Values estimated by a neural network for possibly hypothetical materials (not first-principles results):

Zr<sub>3</sub>La<sub>2</sub>Hf in C2/m, #12, (311) facet by ML-DFT (PBEsol) => electron work function 3.40 eV
CaTh2ZnCu in P-1, (1-10) surface by ML-r2SCAN meta-GGA => electron work function 3.10 eV
Se-P glass (17 at.% P, balance Se) by ML-r2SCAN+rVV10 (remark: a learned potential made the glass) => formation energy per atom (E<sub>form</sub>) 0.06 eV per atom
Ga<sub>4</sub>YNaS<sub>8</sub> in Fddd, #70, Vac<sub>Na</sub> by ML-DD-RSH-CAM (remark: further charges may be stable) => (+/0) CTL above the VBM 0.42 eV
orthorhombic Tm2GaTe in Cmcm, no. 63 by ML-r2SCAN meta-GGA => compression modulus 70 GPa
ScZrIr2 in P4/mmm, (111) surface by ML-r2SCAN meta-GGA => electron work function 3.94 eV
Ba<sub>3</sub>Cs<sub>2</sub>F<sub>8</sub> in P-3m1, #164, (0001) facet by ML-r2SCAN+rVV10 => E<sub>vac</sub> − E<sub>VBM</sub> 6.06 eV
SnNiP<sub>2</sub>S<sub>6</sub> in R3, #146, temperature: 300 K by ML-r2SCAN+rVV10 => κ<sub>lat</sub> without phonon-isotope scattering 3.11 W/m·K
InNa<sub>9</sub>Ge<sub>6</sub>O<sub>18</sub> in R3c, #161 by ML-r2SCAN+rVV10 => elastic shear modulus 34.4 GPa
amorphous SrO on Si3Ge by ML-r2SCAN with hybrid band edges (remark: a learned potential made the glass; this method failed a lab check) => conduction-band edge of SrO above that of Si<sub>3</sub>Ge 0.94 eV
Cd<sub>8</sub>Sb<sub>2</sub>Se<sub>10</sub>S in Pm, #6, cadmium vacancy (Vac<sub>Cd</sub>) diffusion, ion charge: 2, path: the easiest by ML-HSE06 on a learned potential's paths => migration barrier 0.80 eV
LaSc<sub>x</sub>Y<sub>1−x</sub>O<sub>3</sub> (x = 0.75)/LaScO<sub>3</sub> heterojunction (substrate: Ba<sub>0.5</sub>Pb<sub>0.5</sub>ZrO<sub>3</sub>(001)) by an ML model of a dielectric-dependent hybrid + spin-orbit coupling (remark: this method failed a lab check) => conduction-band edge of LaScO<sub>3</sub> above that of LaSc<sub>0.75</sub>Y<sub>0.25</sub>O<sub>3</sub> -0.19 eV